Crystal & Method & Remark & Electron injection barrier [eV] \\
\hline
cubic hafnium carbide (100) on cubic indium phosphide (111)B & ML-r²SCAN+rVV10 with HSE06 band edges & this method failed a lab check & 0.73 \\
fluorite-type nickel disilicide (111) on monoclinic arsenic telluride (201) & ML-r²SCAN+rVV10 with HSE06 band edges & this method failed a lab check & 0.15 \\
fcc copper(111) on cubic indium antimonide (100) & ML-r²SCAN+rVV10 with HSE06 band edges & this method failed a lab check & -0.03 \\
cubic ScPt$_3$(100) on tetragonal Ba$_2$ZnN$_2$(001), fit 2 & ML-r²SCAN+rVV10 with HSE06 band edges & this method failed a lab check & 0.40 \\